Estimated by a model fitted to DFT

A V_Mo vacancy beside a Li atom occupying a Mo site in bulk 2H-MoS2 was studied in ML-predicted HSE06, where its charge-neutral pair binding energy equals 2.1 eV. Beryllium on the gallium site paired with an extra, interstitial fluorine atom in monoclinic Ga2O3 was studied in estimated HSE06, where its binding energy (positive if they attract) (Fermi level at the host's own trapped hole's level) equals 0.35 eV. The Li_B-S_As pair in zinc-blende BAs was studied in ML-predicted HSE06, where its fixed-charge binding energy (q = -1) equals 2.05 eV. Li at a site normally held by Sn as a nearest neighbour of one Be atom in an interstitial position in rutile SnO2 was studied in ML-predicted HSE06, where its neutral binding energy equals 6.81 eV. The V_N-C_i complex in wurtzite GaN was studied in ML-estimated HSE06, where its complex binding energy, v_N(+1) + C_i(+2) → v_N–C_i(+3) equals 0.58 eV. A single F interstitial and substitutional In on the Zr site side by side in monoclinic ZrO2 was studied in ML-predicted HSE06, where its binding energy for all-neutral constituents equals 1.46 eV. The B_Hf-H_i pair in monoclinic HfO2 was studied in ML-estimated HSE06, where its pair binding energy (B_Hf(+1) + H_i(+1) → B_Hf–H_i(+2)) equals 0.85 eV. A complex of an Ag_Ga substitution and Ge replacing a Ga atom in InGaZnO4 (P2/m) (an ordered alloy) was studied in surrogate HSE06, where its complex binding energy for total charge +2 equals -0.17 eV.